Estimated by a model fitted to DFT

We ran ML-r2SCAN+rVV10 on LaCd(110)/cubic Pr₂O₃(100) (remark: this method failed a lab check: work of separation) and found that its work of separation is 1.5 J/m^2.

When P3221 SiO2(10-10) on R-3c CaCO3(10-14) is calculated with ML-r2SCAN+rVV10, the work of separation is 2 J/m^2.

We ran ML-r2SCAN+rVV10 on PdAs₂(111)/Bi₂GeTe₄(0001) (remark: this method failed a lab check: work of separation) and found that its work of separation is 0.8 J/m^2.

When AlN(0001)B/cubic ZrO₂(111) is calculated with ML-r2SCAN+rVV10, the work of separation is 3.1 J/m^2.

We ran ML-r2SCAN+rVV10 on Fm-3m Ir(111) on P6/mmm LaCu2(0001) and found that its work of separation is 3.8 J/m^2.

We ran ML-r2SCAN+rVV10 on Pm-3m CuAu3(111) on P63/mmc Er(0001) and found that its work of separation is 3.4 J/m^2.

We ran ML-r2SCAN+rVV10 on HgF₂(110)/Bi₂O₂Se(103) and found that its work of separation is 1.2 J/m^2.

We ran ML-r2SCAN+rVV10 on PbSe(100)/BaBr₂(100) and found that its work of separation is 0.3 J/m^2.

When Au(001) on B-ended VB2(0001) (aluminium diboride structure) is calculated with ML-r2SCAN+rVV10 (remark: this method has passed no lab check, and failed one on pairs that react), the work of separation is 2.6 J/m^2.

When P6/mmm MgB2(10-11) on P6/mmm TaB2(10-11) is calculated with ML-r2SCAN+rVV10, the work of separation is 4.4 J/m^2.

We ran ML-r2SCAN+rVV10 on VN(100)/InAs(100) (remark: this method failed a lab check: work of separation) and found that its work of separation is 0.8 J/m^2.

When the wurtzite-structured GaN(112̄0)–Zr(0001) interface is calculated with ML-r2SCAN+rVV10 (remark: this method failed its lab check), the work of separation is 3.2 J/m^2.

When BaSnF₆(101̄0)/La₂SiO₅(100) is calculated with ML-r2SCAN+rVV10, the work of separation is 0.9 J/m^2.

We ran ML-r2SCAN+rVV10 on ThO₂(111)/Bi₂O₂Te(101) and found that its work of separation is 0.5 J/m^2.

We ran ML-r2SCAN+rVV10 on Pm-3m ThTe(110) on Pnma LaGaO3(100) (remark: this method failed a lab check: work of separation) and found that its work of separation is 2 J/m^2.

When Ca(110)/Ir₃Si₄(100) is calculated with ML-r2SCAN+rVV10, the work of separation is 2.3 J/m^2.